Properties predicted by machine learning.

## Rh(111)/K-ended KMgF₃(001) interface
ML-r2SCAN+rVV10 with HSE06 band edges results
n-type Schottky barrier height: 5.82 eV

## Bi(0001)/LaInO₃(010) interface
ML-r2SCAN+rVV10 with HSE06 band edges results
n-type Schottky barrier height: 1.57 eV